Compound  Space group  System  Theory  Remark  Result
YCu2 on β-Ga2O3(-201)  -  -  ML-r2SCAN with HSE06 band edges  this method failed a lab check  φBn -0.21 eV
GaPdZnSnSe4  P1  Al on Sn's site  ML-HSE  further charges may be stable  acceptor ionization energy (-/0) 0.51 eV